Surrogate-model predictions

Within surrogate r²SCAN+rVV10, Co(111) (Fm-3m)/Hf3AlN(001) (Cmcm) is found to have a work per unit area to separate the interface into two free surfaces of 3.9 J/m².

Cmcm YSi(010) on P-6m2 WC(10-10) was studied in surrogate r²SCAN+rVV10, where its work per unit area to separate the interface into two free surfaces equals 2.9 J/m².

Within surrogate r²SCAN+rVV10, ZrB2(0001) (P6/mmm)/CoSn2(100) (I4/mcm) is found to have a work per unit area to separate the interface into two free surfaces of 2.9 J/m².

B-terminated HfB2(0001) (aluminium diboride type) covered by K(110) was studied in surrogate r²SCAN+rVV10 (remark: this method has passed no lab check, and failed one on pairs that react), where its reversible work per unit area to separate the interface into two free surfaces equals 1.9 J/m².

Within surrogate r²SCAN+rVV10, P63/mmc Dy(0001) on F-43m YPtSb(110) (remark: this method failed a lab check: work of separation) is found to have a work per unit area to separate the interface into two free surfaces of 2.5 J/m².

Within surrogate r²SCAN+rVV10, Sb2Te(0001) (P-3m1)/Cr3C(010) (Pnma) is found to have a work per unit area to separate the interface into two free surfaces of 2.9 J/m².

Within surrogate r²SCAN+rVV10, Im-3m W(110) on Pm-3m Cu3Au(111) is found to have a work per unit area to separate the interface into two free surfaces of 4 J/m².

Within surrogate r²SCAN+rVV10, Cu(111) (Fm-3m)/TaAs2(10-1) (C2/m) is found to have a work per unit area to separate the interface into two free surfaces of 2 J/m².

Fm-3m Cs2TeCl6(110) on R3m GeTe(11-20) was studied in surrogate r²SCAN+rVV10, where its work per unit area to separate the interface into two free surfaces equals 0.2 J/m².

Within surrogate r²SCAN+rVV10, In(101) (I4/mmm)/Ni(100) (Fm-3m) is found to have a work per unit area to separate the interface into two free surfaces of 3.1 J/m².

In(001) (I4/mmm)/Mo(111) (Im-3m) was studied in surrogate r²SCAN+rVV10, where its work per unit area to separate the interface into two free surfaces equals 2.9 J/m².

Within surrogate r²SCAN+rVV10, Cmcm HfTe5(021) on P63/mmc Ti(0001) is found to have a work per unit area to separate the interface into two free surfaces of 2.8 J/m².

Within surrogate r²SCAN+rVV10, F-43m NiMnSb(111) on P63/mmc Sc2O2S(0001) (remark: this method failed a lab check: work of separation) is found to have a work per unit area to separate the interface into two free surfaces of 1.4 J/m².

P-3m1 MgAl2C2(0001) on P3121 GeO2(10-10) was studied in surrogate r²SCAN+rVV10, where its work per unit area to separate the interface into two free surfaces equals 2.5 J/m².

Within surrogate r²SCAN+rVV10, BaNbO3(110) (Pm-3m)/Ag2F(01-11) (P-3m1) is found to have a work per unit area to separate the interface into two free surfaces of 2 J/m².

Within surrogate r²SCAN+rVV10, Fdd2 PtF4(010) on Fm-3m NaCl(100) is found to have a work per unit area to separate the interface into two free surfaces of 0.4 J/m².

WB2(0001) (P63/mmc)/ZrO2(001) (P42/nmc) was studied in surrogate r²SCAN+rVV10 (remark: this method failed a lab check: work of separation), where its work per unit area to separate the interface into two free surfaces equals 2.5 J/m².

CaO(100) (Fm-3m)/LaAlO3(100) (Pm-3m) was studied in surrogate r²SCAN+rVV10, where its work per unit area to separate the interface into two free surfaces equals 1.2 J/m².

Within surrogate r²SCAN+rVV10, GaSb(100) (F-43m)/LuNiSb(100) (F-43m) is found to have a work per unit area to separate the interface into two free surfaces of 2.2 J/m².

Ti2AlC(0001) (P63/mmc)/Ti3InN(111) (Pm-3m) was studied in surrogate r²SCAN+rVV10, where its work per unit area to separate the interface into two free surfaces equals 4.9 J/m².

Within surrogate r²SCAN+rVV10, Mo3Ge(100) (Pm-3n)/WSi2(001) (I4/mmm) is found to have a work per unit area to separate the interface into two free surfaces of 4 J/m².

CuAl2(211) (I4/mcm)/Yb(100) (Fm-3m) was studied in surrogate r²SCAN+rVV10, where its work per unit area to separate the interface into two free surfaces equals 2.2 J/m².

Mn2Au(001) (I4/mmm)/SnO2(110) (P42/mnm) was studied in surrogate r²SCAN+rVV10 (remark: this method failed a lab check: work of separation), where its work per unit area to separate the interface into two free surfaces equals 2.4 J/m².

Within surrogate r²SCAN+rVV10, Im-3m W(110) on Fd-3m Si(110) (remark: this method failed a lab check: work of separation) is found to have a work per unit area to separate the interface into two free surfaces of 4.2 J/m².